Surrogate-model predictions for known or invented materials (not simulated directly).

Crystal; Method; Remark; Hole barrier from the first layer into the second [eV]
KTaO₃/CaₓPb₁₋ₓSnO₃ (x = 0.5) heterostructure grown on AgTaO₃(001); an ML model of a dielectric-dependent hybrid + spin-orbit coupling; this method failed a lab check; -0.98